Machine-learning estimates, not calculations

Crystal & Case & Functional & Remark & Transition level ε(2−/1−) measured from the VBM [eV] \\
\hline
baddeleyite-type hafnium oxide & calcium–iron defect pair (Ca_{Hf}–Fe_{Hf}) & ML-DFT-HSE06 & shallow levels aren't counted & 1.71 \\